Calculated results with some random noise added

beta-trisilicon tetranitride (P6_3/m, No. 176), Ge incorporated on the Si sublattice paired with Mg incorporated on the Si sublattice | approximate HSE06 hybrid DFT (remark: Ge_Si–Mg_Si(-2) is lower with its parts further apart) | (-/2-) thermodynamic transition level above the valence band edge 1.75 eV